Throughout this document, values are a machine-learned model's estimates of what the named functional would produce, not calculations or measurements. Some random noise has been added.

System: W(110) bonded to ZnO(10-10) with 5.0 O atoms per square nanometre in between (remark: not checked against measurements); functional: ML-r2SCAN; relaxed work of adhesion: 1.2 J/m².
The ML-r2SCAN number for the relaxed work of separation (cost per unit area of detaching the film, with the impurity on the more favourable face) of a layer of Cd(0001) on a substrate of TiO2-terminated BaTiO<sub>3</sub>(001) with an amount of C equivalent to 0.17 ML sandwiched between them (remark: not checked against measurements) is 0.4 J/m².
At the ML-r²SCAN+rVV10 level, the film-substrate work of separation (including relaxation, with the impurity remaining on the surface where it is more stable) for the Ru(0001)/CaF<sub>2</sub>(111) interface after the addition of P impurities at 2.2e14 cm⁻² (remark: this method failed a lab check: a work of adhesion's change between two substrates) is 0.50 J/m².
With exchange and correlation described by ML-r²SCAN+rVV10, the interfacial work of separation (both surfaces relaxed, impurity retained by the one that binds it more strongly) for a layer of Sn(100) on a substrate of Hf-terminated SrHfO<sub>3</sub>(101) with N at 10.5 atoms per nm² sandwiched between them (remark: this method failed a lab check: a work of adhesion's change between two substrates) is about 0.2 J/m².
ML-r²SCAN+rVV10 separation energy per unit area (after relaxation, impurity kept on the side that minimizes the energy) for the Zn(0001)/C-terminated WC(0001) junction incorporating 7.8 atoms/nm² of C (remark: this method has passed no lab check, and failed one on pairs that react): 1.0 J/m².
In the case of the Re(0001)/VB(111) junction incorporating H at a dose of 1.0e15 cm^-2 (remark: this method has passed no lab check, and failed one on pairs that react), the work of separation (relaxed, with the impurity staying on whichever surface gives the lower energy) from ML-r²SCAN+rVV10 is 3.65 J/m².
With exchange and correlation described by ML-r²SCAN+rVV10, the work of separation (relaxed separated slabs minus the joined interface, per unit area, with the impurity on its preferred side) for the Pt(001)/NaTaO<sub>3</sub>(120) interface with H at 6.2 atoms per nm² (remark: this method failed a lab check: a work of adhesion's change between two substrates) is 0.62 J/m².
As for rock salt-type TaN(001) covered first with S at a dose of 7.3e14 cm^-2 and then with Ni(111) (remark: this method has passed no lab check, and failed one on pairs that react), the relaxed separation work (lower of the values for leaving the impurity on the film or on the substrate) with ML-r²SCAN+rVV10 comes out at 1.9 J/m².
The table lists the ML-r2SCAN film-substrate work of separation (including relaxation, with the impurity remaining on the surface where it is more stable) for a layer of Pb(111) on a substrate of Al-terminated Ti<sub>2</sub>AlC(0001) with 2.8 atoms of S per square nanometre sandwiched between them (remark: not checked against measurements) as 0.5 J/m².
The interfacial work of separation for the interface between W(110) and Sr-terminated SrVO<sub>3</sub>(001) containing 1.0e15 atoms/cm² of N (remark: not checked against measurements), according to ML-r2SCAN, is 1.2 J/m².
The ML-r2SCAN prediction for the interfacial work of separation (both surfaces relaxed, impurity retained by the one that binds it more strongly) of Rh(111) deposited over B at 0.85 monolayer coverage on LiF(110) (remark: not checked against measurements) is 0.0 J/m².
ML-r²SCAN+rVV10 | Rh(111) deposited over an amount of Ti equivalent to 0.20 ML on TiN(001) (remark: this method has passed no lab check, and failed one on pairs that react) | interfacial work of separation (both surfaces relaxed, impurity retained by the one that binds it more strongly) | 3.48 J/m²
Within ML-r²SCAN+rVV10, the relaxed work of separation (impurity left on the energetically preferred surface) for Na(110) on Sn-terminated Zr<sub>2</sub>SnC(0001) with 1.19 ML of O trapped beneath the film (remark: this method has passed no lab check, and failed one on pairs that react) comes to about 1.4 J/m².
The relaxed separation work (lower of the values for leaving the impurity on the film or on the substrate) for Pt(111) on VN(001) with 4.3 O atoms per square nanometre where the two meet (remark: not checked against measurements), according to ML-r2SCAN, is about 0.0 J/m².
The table lists the ML-r²SCAN+rVV10 relaxed work of separation (cost per unit area of detaching the film, with the impurity on the more favourable face) for Na(110) deposited over an amount of Mg equivalent to 1.75 ML on baddeleyite-type ZrO<sub>2</sub>(111) (remark: this method failed a lab check: a work of adhesion's change between two substrates) as about 0.9 J/m².
Modelling an interface holding O at a coverage of 0.50 ML between Nb(110) and TiAl-terminated Ti<sub>3</sub>AlN(111) (remark: this method has passed no lab check, and failed one on pairs that react) with ML-r²SCAN+rVV10, one finds that the relaxed film-substrate work of separation is about 3.32 J/m².
